Surrogate-model predictions

Crystal; Space group; System; Method; Remark; (2+/+) level's depth below the conduction band minimum [eV]
wurtzite ZnO; P6₃mc; Nb–Ni defect pair (Nb_Zn–Niᵢ); estimated HSE06 hybrid DFT; shallow levels aren't counted; 0.62